A fitted model's guesses for real and hypothetical materials (not simulated directly):

Sc4TiTaMo4C10 in P4/mmm, no. 123 by ML-r²SCAN => shear modulus 175 GPa
Sc4CoNi2 in C2/m, no. 12, Co–Sc antisite pair, charge: 0 by ML-r²SCAN => energy to exchange two nearby atoms 1.96 eV
GaAlB2As4 in I-4 by ML-r²SCAN => bulk modulus 99 GPa
Si6AsTe3Se2 in I41/acd, no. 142 by ML-r2SCAN+rVV10 => plasma frequency 3.08 eV
Zr2MoO6 in P21/c, no. 14 by ML-HSE06 with spin–orbit coupling => electron effective mass 2.38 electron masses
Co3O4 in Pm-3n, no. 223 by ML-r²SCAN (remark: without LO-TO splitting) => highest zone-center phonon 706 cm⁻¹
TmZr2Ru3(001) slab in P4/mmm, no. 123 by ML-r²SCAN => surface energy 2.22 J/m²
amorphous P59Hf20Si14Co7 oxide by ML-r2SCAN+rVV10 (remark: a learned potential made the glass) => Young's modulus 64 GPa
InCrO4Cl in C2/m by ML-r²SCAN => hole mass 3.4 m_e
K3Fe2Al9O18 in P-1, no. 2 by ML-r2SCAN, without spin-orbit coupling, over all directions => electron effective mass 48 electron masses
Y0.5Bi0.5InO3/KTa0.5Sb0.5O3 grown on BiAl0.25Sc0.75O3(001) by an ML model of a dielectric-dependent hybrid with spin–orbit coupling (remark: this method failed a lab check) => electron barrier from the first layer into the second -0.29 eV
NaCd4Mg2HoS8 in C2/m by ML-r²SCAN => formation energy -1.30 eV per atom
Mg2Mn(NbO4)(Nb2O7) in P21/c, no. 14, (100) facet, from the bulk band edges by ML-HSE06 => ionization energy 6.63 eV
In2TeSe6S2 in I-42m, no. 121 by ML-r²SCAN (remark: without LO-TO splitting) => highest zone-center phonon 313 cm⁻¹
Os/AlGaN2 (10-10) by ML-r²SCAN => interface energy 3.47 J/m²
Sr4Nb2O9 in P63/m, no. 176, Mo replacing Nb (Mo_{Nb}), in the growth that favours it most by ML-r2SCAN with HSE06 band edges (remark: further charges may be stable) => formation energy with Fermi level in mid gap -0.95 eV